Surrogate-model predictions

* hexagonal La2O3 in P-3m1, Sn on La's site next to interstitial Li: ML-estimated HSE06 pair binding energy for neutral pair from neutral constituents (> 0 is attractive) 2.51 eV
* β-Ga2O3 in C2/m, C on O's site next to a vacancy of Ga: ML-HSE06 pair binding energy for (C_{O}-V_{Ga}) (q = +1) formed from C_{O} (q = +4) + V_{Ga} (q = -3) (> 0 is attractive) 6.07 eV
* zinc-blende SiGe in F-43m, Li on Si's site next to P on Ge's site, an ordered alloy: ML-estimated HSE06 pair binding energy for neutral pair from neutral constituents (> 0 is attractive) 2.15 eV
* cubic BAs in F-43m, F on As's site next to a vacancy of As: estimated HSE06 pair binding energy for (F_{As}-V_{As}) (q = -2) formed from F_{As} (q = -1) + V_{As} (q = -1) (> 0 is attractive) 0.82 eV
* alpha-Al2O3 in R-3c, Si on O's site next to interstitial N: surrogate HSE06 pair binding energy for (Si_{O}-N_{i}) (q = +7) formed from Si_{O} (q = +6) + N_{i} (q = +1) (> 0 is attractive) -0.3 eV
* w-aluminium nitride, complex formed by interstitial lithium and aluminum-site lithium: ML-estimated HSE06 pair binding energy for (Li_{Al}-Li_{i}) (q = 0) formed from Li_{Al} (q = -1) + Li_{i} (q = +1) (> 0 is attractive) 1.38 eV
* alpha-tin(II) oxide in P4/nmm, complex formed by interstitial beryllium and tin-site beryllium: estimated HSE06 pair binding energy for neutral pair from neutral constituents (> 0 is attractive) 2.18 eV
* CuAu-I ordered As2GaIn in P-4m2, complex formed by interstitial cobalt and a gallium antisite on the arsenic site, chemically ordered alloy: surrogate HSE06 pair binding energy for (Ga_{As}-Co_{i}) (q = 0) formed from Ga_{As} (q = -1) + Co_{i} (q = +1) (> 0 is attractive) 1.19 eV